Machine-learning estimates, not calculations

Q: What does ML-estimated HSE06 give for the Ga_O-N_i complex in B4 ZnO?
A: The fixed-charge binding energy (q = 0) is 1.66 eV.

Q: What does ML-predicted HSE06 give for Mg occupying one Ti site in the first coordination shell of a single Fe interstitial in rutile TiO2?
A: The binding energy (positive if they attract) (between neutral defects) is 4.71 eV.

Task: estimate the surrogate HSE06 result for the Mg_C-Co_i complex in diamond (C).
Answer: binding energy with the Fermi level at the conduction band's bottom 2.14 eV

Task: estimate the ML-HSE06 result for the La_Zn substitutional defect and Ni at an interstitial site on neighbouring sites in sphalerite ZnSe (remark: shallow levels aren't counted).
Answer: (+2/+1) level measured from the valence band maximum 0.62 eV

Task: estimate the ML-predicted HSE06 result for Ca on Ga's site next to Se on N's site in hexagonal GaN.
Answer: binding energy (positive if they attract) (Ca_Ga(-1) + Se_N(+1) → Ca_Ga–Se_N(0)) 0.4 eV

Task: estimate the ML-HSE06 result for Ta replacing a Si atom beside Si at a N site in β-Si3N4 in P63/m (remark: shallow levels aren't counted).
Answer: transition level for +3/+2 relative to the VBM 0.79 eV

Task: estimate the ML-predicted HSE06 result for the Nb-on-Al substitution next to Ge at a site normally held by Al in α-Al2O3.
Answer: binding energy (positive if they attract) (between neutral defects) 0.98 eV

Task: estimate the ML-predicted HSE06 result for Li occupying one In site in the first coordination shell of Ga occupying one P site in zinc-blende InP.
Answer: E_B (neutral) 2.22 eV